## Sr₄Ga₃Si₆MoO₂₄ (P1)
ML-r2SCAN+rVV10 results
K0: 88 GPa

## Au (100) contact to single-layer ZrS₃
ML-r2SCAN+rVV10 results
rigid work of separation: 0.6 J/m^2